Crystal, Symmetry, System, Functional, Remark, Result
Hf₆BeAl₂SiB₂N₁₄, #165, -, ML-HSE06, -, E_f -1.3 eV per atom
HgBiSn, P3m1, -, ML-r²SCAN+rVV10, -, modulus of elasticity in shear 12 GPa
Na₄SmSe₂S₃O₁₃, #13, calculated at 300 K, ML-r2SCAN, -, isotopically pure lattice thermal conductivity 0.9 W m⁻¹ K⁻¹
Ga₂HfTaN₅, #33, -, ML-r²SCAN+rVV10, -, E_f -1.1 eV per atom
As in Pt at 550 K, -, -, ML-r2SCAN, -, ΔG_seg at grain boundaries -0.7 eV
non-crystalline AgSnSe (atomic ratio Ag:Sn:Se = 42:8:50), -, -, ML-r²SCAN+rVV10, a learned potential made the glass, Young's modulus 35 GPa
Ba₂ZnUO₆, #148, -, ML-DD-RSH-CAM with spin-orbit coupling, -, predicted E_gap 5.0 eV
amorphous Ta78Ni17Y5 oxide, -, -, ML-r²SCAN+rVV10, a learned potential made the glass, Young's modulus 95 GPa
amorphous Ag61Ga19Ba20 oxide, -, -, ML-r²SCAN+rVV10, a learned potential made the glass, formation energy -1.4 eV per atom
CaYb₄In₃Bi₈, #38, -, ML-r²SCAN+rVV10, -, E_f -0.6 eV per atom
CaLuZn₂PbF₁₃, #4, -, ML-r2SCAN, -, mh 6 m_e
Hg2ScInO4, P-3m1, -, ML-r2SCAN, -, static εr 12
TlMg₂AsO₆, #194, -, ML-r²SCAN+rVV10, -, modulus of elasticity in shear 65 GPa
ZrC (100)/1L h-BN, -, -, ML-r²SCAN+rVV10 with HSE06 band edges, this method failed a lab check, Ec − EF at the interface 2.4 eV
Th₄SiO₃, #13, (121) surface, ML-r²SCAN+rVV10, -, WF 2.8 eV
"non-crystalline Sr–Si–Y–O (20.2 at.% Sr, 14 at.% Si, 7 at.% Y and 58.8 at.% O)", -, -, an ML model of a learned potential, -, mass density 4.0 g cm⁻³